# ML estimates for materials that may not exist (not simulated directly)

1. Zr in P6/mmm, isolated Ga impurity: ML-DFT-r2SCAN solution enthalpy referenced to the pure solute element -0.85 eV
2. bcc Pd, isolated Se impurity: ML-DFT-r2SCAN solution enthalpy referenced to the pure solute element -0.12 eV
3. Hf in P6<sub>3</sub>/mmc, isolated Ge impurity: ML-DFT-r2SCAN solution enthalpy referenced to the pure solute element -0.63 eV
4. Sc in P6/mmm, isolated Mg impurity: ML-DFT-r2SCAN solution enthalpy referenced to the pure solute element 0.01 eV
5. Ag in Fm-3m, isolated Mn impurity: ML-DFT-r2SCAN solution enthalpy referenced to the pure solute element 0.21 eV
6. Bi in R-3m, isolated Sn impurity: ML-r²SCAN+rVV10 solution enthalpy referenced to the pure solute element 0.24 eV
7. Ni in P6<sub>3</sub>/mmc, isolated Sb impurity: ML-DFT-r2SCAN solution enthalpy referenced to the pure solute element 0.06 eV
8. bcc Mo, isolated Zr impurity: ML-DFT-r2SCAN solution enthalpy referenced to the pure solute element -0.18 eV
9. Al in Fm-3m, isolated Si impurity: ML-DFT-r2SCAN solution enthalpy referenced to the pure solute element 0.66 eV
10. Mg in Fm-3m, dilute Ba solute: ML-DFT-r2SCAN solution enthalpy referenced to the pure solute element 1.47 eV
11. Ru in P6<sub>3</sub>/mmc, isolated Ti impurity: ML-DFT-r2SCAN solution enthalpy referenced to the pure solute element -1.09 eV